Estimated by a model fitted to DFT

Compound & Case & Functional & Binding energy (positive if they attract) (Fermi level at mid-gap) [eV] \\
\hline
hexagonal BN & N_B–Y_B & surrogate DFT-HSE06 & 1.26 \\